Machine-learning estimates, not calculations

I-42m V3S(100) on I41md TaP(103) by estimated r²SCAN+rVV10 → work of separation 3.24 J/m²
Pm-3m LaPb3(111) on I41/a SrAu2O4(100) by estimated r²SCAN+rVV10 (remark: this method failed a lab check: work of separation) → work of separation 2.55 J/m²
I4/m Ti5Te4(100) on Pm-3m TmIn3(110) by estimated r²SCAN+rVV10 → work of separation 1 J/m²
Cs₂PbCl₆(100) on top of AlN(112̄0) by estimated r²SCAN+rVV10 → work of separation 0.38 J/m²
Ca(001)/La₂SiO₅(1̄01) stack by estimated r²SCAN+rVV10 (remark: this method failed a lab check: a work of adhesion's change between two substrates) → work of separation 0.91 J/m²
Ir₂Si(100) on top of Ba₃SnO(110) by estimated r²SCAN+rVV10 → work of separation 2.21 J/m²
Pm-3m SrHg(110) on Fm-3m Pd(110) by estimated r²SCAN+rVV10 → work of separation 3.27 J/m²
Fm-3m NiO(100) on P-421m BaTe3(001) by estimated r²SCAN+rVV10 → work of separation 0.54 J/m²
P63/mmc Ru(10-10) on Fdd2 Y3Ge5(010) by estimated r²SCAN+rVV10 → work of separation 3.6 J/m²
P63/mcm Mn5Ge3(10-10) on F-43m NiMnSb(110) by estimated r²SCAN+rVV10 → work of separation 2.41 J/m²
Pt₂Ge₃(100) on top of PtAs₂(110) by estimated r²SCAN+rVV10 (remark: this method failed a lab check: work of separation) → work of separation 2.25 J/m²
Hf₃Si₂(110) on top of LaOF(100) by estimated r²SCAN+rVV10 (remark: this method failed a lab check: work of separation) → work of separation 1.61 J/m²
NaF(100) on top of PrOI(001) by estimated r²SCAN+rVV10 → work of separation 0.17 J/m²
Rh(111) on top of Na(111) by estimated r²SCAN+rVV10 → work of separation 1.69 J/m²
Sr(111) on Ta-ended TaN(10−12) (tungsten carbide structure) by estimated r²SCAN+rVV10 (remark: this method has passed no lab check, and failed one on pairs that react) → work of separation 1.83 J/m²
Hf(0001) on top of YGa₂(101̄1) by estimated r²SCAN+rVV10 → work of separation 3.06 J/m²